Ni(001)/WSi2(110) interface by ML-r2SCAN+rVV10 (remark: this method failed a lab check) → work of separation (WoS) 4.81 J/m^2
CuPd(110) on MgO(001) (rock salt structure) by ML-r2SCAN+rVV10 (remark: this method failed a lab check) → work of separation (WoS) 1.00 J/m^2
NiAl(110)/ZrSiO4(101) interface by ML-r2SCAN+rVV10 (remark: this method failed a lab check) → work of separation (WoS) 1.28 J/m^2
CuZn(110)/Pd-terminated PdCoO2(0001) interface by ML-r2SCAN+rVV10 (remark: this method failed a lab check) → work of separation (WoS) 4.42 J/m^2
TiAl(101)/bixbyite-type In2O3(110) interface by ML-r2SCAN+rVV10 (remark: this method failed a lab check) → work of separation (WoS) 2.84 J/m^2
Al(111) on KMgF3(110) (cubic perovskite structure) by ML-r2SCAN+rVV10 (remark: this method failed a lab check) → work of separation (WoS) 0.50 J/m^2
CuZn(110) on Re-ended ReB2(0001) (rhenium diboride structure) by ML-r2SCAN+rVV10 (remark: this method failed a lab check) → work of separation (WoS) 3.89 J/m^2
Os(0001) on ScPO4(100) (zircon structure) by ML-r2SCAN+rVV10 (remark: this method failed a lab check) → work of separation (WoS) 0.86 J/m^2
Nb(110)/YPO4(100) interface by ML-r2SCAN+rVV10 (remark: this method failed a lab check) → work of separation (WoS) 1.08 J/m^2
Nb(110)/Ni2Si(101) interface by ML-r2SCAN+rVV10 (remark: this method failed a lab check) → work of separation (WoS) 4.50 J/m^2
Au(001)/N-terminated Ti3AlN(111) interface by ML-r2SCAN+rVV10 (remark: this method failed a lab check) → work of separation (WoS) 2.79 J/m^2
Ir(111)/W5Si3(101) interface by ML-r2SCAN+rVV10 (remark: this method failed a lab check) → work of separation (WoS) 5.01 J/m^2
TiAl(101)/Ni2Si(210) interface by ML-r2SCAN+rVV10 (remark: this method failed a lab check) → work of separation (WoS) 3.83 J/m^2
CoAl(110)/SrHfO3(001) interface by ML-r2SCAN+rVV10 (remark: this method failed a lab check) → work of separation (WoS) 1.53 J/m^2
CoAl(110)/Pb-terminated PbTiO3(100) interface by ML-r2SCAN+rVV10 (remark: this method failed a lab check) → work of separation (WoS) 0.88 J/m^2
Cr(110)/LiF(001) interface by ML-r2SCAN+rVV10 (remark: this method failed a lab check) → work of separation (WoS) 0.32 J/m^2